Surrogate-model predictions

estimated r²SCAN+rVV10 run on Mo₂N(001) [I4₁/amd]/ZrO₂(111) [Fm3̄m] (remark: this method failed a lab check: work of separation) finished: work per unit area to separate the interface into two free surfaces = 1.99 J m-2
estimated r²SCAN+rVV10 run on RbH(110) [Fm3̄m]/Zn₂SnO₄(010) [Imma] [spinel (110)] finished: work per unit area to separate the interface into two free surfaces = 1.63 J m-2
estimated r²SCAN+rVV10 run on ScS(100) [Fm3̄m]/La(0001) [P6₃/mmc] finished: work per unit area to separate the interface into two free surfaces = 1.33 J m-2
estimated r²SCAN+rVV10 run on P21/c Bi2O3(010) on I4/mmm RbAgO(110) finished: work per unit area to separate the interface into two free surfaces = 0.52 J m-2